Machine-learning estimates, not calculations

With ML-predicted r²SCAN+rVV10, we obtain for Ni3Se2(10-11) [R32] with a ScPt(110) [Pm-3m] overlayer a work of separation of 1.88 J/m².
Calculations on Pm-3n W(111) on R-3m PtTe(0001) with ML-predicted r²SCAN+rVV10 yield a work of separation of 2.96 J/m².
With ML-predicted r²SCAN+rVV10, we obtain for P63/mmc Nd(0001) on I41md TaAs(101) a work of separation of 3.17 J/m².
With ML-predicted r²SCAN+rVV10, we obtain for HfSe3(001) [P21/m] with a Na3AgO2(001) [Ibam] overlayer a work of separation of 0.49 J/m².
Calculations on Cmcm NbB(001) on Fm-3m TbTe(100) with ML-predicted r²SCAN+rVV10 yield a work of separation of 2.03 J/m².
With ML-predicted r²SCAN+rVV10, we obtain for P-3m1 ZrTe2(0001) on Cmcm HfTe5(010) a work of separation of 0.24 J/m².
With ML-predicted r²SCAN+rVV10, we obtain for Ba(110) deposited on orthorhombic perovskite-type LaInO3(100) (remark: this method failed a lab check: a work of adhesion's change between two substrates) a work of separation of 1.84 J/m².
With ML-predicted r²SCAN+rVV10, we obtain for Zr(0001) deposited on S-terminated 211 MAX-type Ti2SC(0001) (remark: this method has passed no lab check, and failed one on pairs that react) a work of separation of 3.45 J/m².
With ML-predicted r²SCAN+rVV10, we obtain for ScAlN2(100) [Pmc21] [wurtzite (11-20)] with a WB2(10-12) [P63/mmc] overlayer (remark: this method failed a lab check: work of separation) a work of separation of 2.16 J/m².
Calculations on LaNi2(111) [Fd-3m] with a RuAl(110) [Pm-3m] overlayer with ML-predicted r²SCAN+rVV10 yield a work of separation of 2.97 J/m².
Calculations on NbSi2(0001) [P6222] with a ScPt3(110) [Pm-3m] overlayer with ML-predicted r²SCAN+rVV10 yield a work of separation of 4.85 J/m².
Calculations on RbF(100) [Fm-3m] with an AlAs(110) [F-43m] overlayer with ML-predicted r²SCAN+rVV10 yield a work of separation of 0.21 J/m².
With ML-predicted r²SCAN+rVV10, we obtain for NiAl(110) deposited on Sr-terminated orthorhombic perovskite-type SrSnO3(010) (remark: this method failed a lab check: a work of adhesion's change between two substrates) a work of separation of 1.13 J/m².
With ML-predicted r²SCAN+rVV10, we obtain for Fm-3m MgS(100) on Fm-3m HfO2(110) a work of separation of 0.97 J/m².
Calculations on TaON(11-1) [P21/c] with a TiAl(001) [P4/mmm] overlayer with ML-predicted r²SCAN+rVV10 (remark: this method failed a lab check: work of separation) yield a work of separation of 3.79 J/m².
Calculations on Gd2BiO2(001) [I4/mmm] with a W(100) [Im-3m] overlayer with ML-predicted r²SCAN+rVV10 yield a work of separation of 3.03 J/m².
With ML-predicted r²SCAN+rVV10, we obtain for CdTe(110) [F-43m] with a CoB(210) [Pnma] overlayer (remark: this method failed a lab check: work of separation) a work of separation of 1.04 J/m².
Calculations on Sr2ZnN2(001) [I4/mmm] with a SrBi2Ta2O9(100) [Cmc21] overlayer with ML-predicted r²SCAN+rVV10 yield a work of separation of 1.48 J/m².
With ML-predicted r²SCAN+rVV10, we obtain for Fd-3m YIr2(111) on I41/amd CaCrO4(110) (remark: this method failed a lab check: work of separation) a work of separation of 1.97 J/m².
With ML-predicted r²SCAN+rVV10, we obtain for Pmna PdP2O6(010) on Amm2 BaTiO3(100) a work of separation of 0.92 J/m².
Calculations on LiI(100) [Fm-3m] with a Mo2GaC(0001) [P63/mmc] overlayer with ML-predicted r²SCAN+rVV10 (remark: this method failed a lab check: work of separation) yield a work of separation of 1.01 J/m².
With ML-predicted r²SCAN+rVV10, we obtain for BP(110) [F-43m] with a MgAu(100) [Pm-3m] overlayer (remark: this method failed a lab check: work of separation) a work of separation of 1.78 J/m².
With ML-predicted r²SCAN+rVV10, we obtain for SrCuAs(10-12) [P63/mmc] with a HoRh(110) [Pm-3m] overlayer (remark: this method failed a lab check: work of separation) a work of separation of 1.78 J/m².
Calculations on Ti2Se(100) [Pnnm] with a Ti3Se4(10-10) [P63/m] overlayer with ML-predicted r²SCAN+rVV10 yield a work of separation of 1.73 J/m².
Calculations on Sc3InN(111) [Pm-3m] with a Hf2Si(211) [I4/mcm] overlayer with ML-predicted r²SCAN+rVV10 yield a work of separation of 3.05 J/m².
With ML-predicted r²SCAN+rVV10, we obtain for NiTiO3(10-11) [R-3] with an AlN(10-10) [P63mc] overlayer a work of separation of 2.15 J/m².
Calculations on Mo2GaC(0001) [P63/mmc] with a TiSi2(001) [Fddd] overlayer with ML-predicted r²SCAN+rVV10 yield a work of separation of 4.87 J/m².
With ML-predicted r²SCAN+rVV10, we obtain for NaBr(100) [Fm-3m] with a Hf5Te4(110) [I4/m] overlayer (remark: this method failed a lab check: work of separation) a work of separation of 0.34 J/m².
Calculations on Ag2F(01-11) [P-3m1] with a PtCoO2(11-20) [R-3m] overlayer with ML-predicted r²SCAN+rVV10 yield a work of separation of 1.95 J/m².
Calculations on CoGe(001) [C2/m] with a LaH2(111) [Fm-3m] overlayer with ML-predicted r²SCAN+rVV10 yield a work of separation of 2.81 J/m².
With ML-predicted r²SCAN+rVV10, we obtain for Pm-3m TbHg(111) on Im-3m W(110) a work of separation of 3.35 J/m².
Calculations on HfC(100) [Fm-3m] with a Nb5N6(10-10) [P63/mcm] overlayer with ML-predicted r²SCAN+rVV10 yield a work of separation of 2.5 J/m².